Estimated by a model fitted to DFT

cubic MgAg (100) grown on tetragonal Rb2CaH4 (001) by surrogate r2SCAN+rVV10 (remark: this method failed a lab check: work of separation) => work of separation W_sep 0.5 J/m²
La (001)/SiO2 (101) (α-cristobalite structure) interface by surrogate r2SCAN+rVV10 (remark: this method failed a lab check: a work of adhesion's change between two substrates) => work of separation W_sep 0.26 J/m²